Estimated by a model fitted to DFT

ML-predicted r²SCAN+rVV10 gives Fm-3m PtSn2(110) on P-4m2 CdZnTe2(100) [zincblende (110)] (remark: this method failed a lab check: work of separation) a work of separation of 0.64 J/m2.
ML-predicted r²SCAN+rVV10 predicts that cubic TiC(100) covered by cubic Cu(100) has a work of separation of 2.44 J/m2.
ML-predicted r²SCAN+rVV10 gives Fm-3m Pt(100) on Pnma SrTa2O6(100) (remark: this method failed a lab check: work of separation) a work of separation of 1.1 J/m2.
ML-predicted r²SCAN+rVV10 gives Pnma Ir2Si(001) on R-3m Bi(0001) a work of separation of 1.79 J/m2.
ML-predicted r²SCAN+rVV10 gives tetragonal SnO2(101) covered by hexagonal La10Si8O3(10-10) (remark: this method failed a lab check: work of separation) a work of separation of 2.88 J/m2.
ML-predicted r²SCAN+rVV10 predicts that a film of Re(0001) on Sn-terminated CaSnO3(010) (remark: this method failed a lab check: a work of adhesion's change between two substrates) has a work of separation of 2.59 J/m2.
ML-predicted r²SCAN+rVV10 predicts that hexagonal NbSe2(0001) covered by tetragonal Mo2N(001) has a work of separation of 1.98 J/m2.
ML-predicted r²SCAN+rVV10 gives tetragonal RbN3(001) covered by cubic NbC(100) (remark: this method failed a lab check: work of separation) a work of separation of 0.61 J/m2.
ML-predicted r²SCAN+rVV10 predicts that cubic Cs2TeBr6(100) covered by cubic PdCu3(100) (remark: this method failed a lab check: work of separation) has a work of separation of 0.36 J/m2.
ML-predicted r²SCAN+rVV10 gives rhombohedral CuInO2(01-12) covered by trigonal Nd2O2Se(0001) a work of separation of 1.22 J/m2.
ML-predicted r²SCAN+rVV10 gives Im-3m Cr(110) on Pm-3m MgAu(110) a work of separation of 3.11 J/m2.
ML-predicted r²SCAN+rVV10 gives monoclinic ScTaO4(010) covered by cubic ZrMo2(111) (remark: this method failed a lab check: work of separation) a work of separation of 1.92 J/m2.
ML-predicted r²SCAN+rVV10 gives orthorhombic GeAsSe(001) covered by tetragonal TaAs(103) (remark: this method failed a lab check: work of separation) a work of separation of 0.33 J/m2.
ML-predicted r²SCAN+rVV10 predicts that tetragonal Cu2HgSiTe4(001) covered by tetragonal BaTiO3(100) has a work of separation of 0.8 J/m2.
ML-predicted r²SCAN+rVV10 predicts that cubic Au(111) covered by cubic Ir3Ge7(110) has a work of separation of 2.06 J/m2.
ML-predicted r²SCAN+rVV10 gives SnSe(100) (Pnma) covered by hexagonal HfB2(0001) (remark: this method failed a lab check: work of separation) a work of separation of 2.45 J/m2.
ML-predicted r²SCAN+rVV10 predicts that rhombohedral La4Ti3O12(0001) covered by tetragonal CoPt(100) (remark: this method failed a lab check: work of separation) has a work of separation of 1.39 J/m2.
ML-predicted r²SCAN+rVV10 gives hexagonal Cr2AlC(0001) covered by tetragonal TiAlN2(001) [rock salt (100)] a work of separation of 3.39 J/m2.
ML-predicted r²SCAN+rVV10 predicts that tetragonal MoO2(001) covered by tetragonal W5Si3(100) has a work of separation of 2.85 J/m2.
ML-predicted r²SCAN+rVV10 gives tetragonal CdSiAs2(110) covered by tetragonal Pt2Si(112) (remark: this method failed a lab check: work of separation) a work of separation of 1.86 J/m2.
ML-predicted r²SCAN+rVV10 gives tetragonal Pb2ZrTiO6(110) [perovskite (100)] covered by trigonal Ag2F(10-10) (remark: this method failed a lab check: work of separation) a work of separation of 1.47 J/m2.
ML-predicted r²SCAN+rVV10 predicts that a film of Cu(111) on TaN-terminated Ta2N(10−11) (remark: this method has passed no lab check, and failed one on pairs that react) has a work of separation of 2.6 J/m2.
ML-predicted r²SCAN+rVV10 gives Cmcm Nb2B3(010) on P42/mmc PtS(110) (remark: this method failed a lab check: work of separation) a work of separation of 3.85 J/m2.
ML-predicted r²SCAN+rVV10 gives cubic TmTl(100) covered by W(110) (Im-3m) a work of separation of 3.28 J/m2.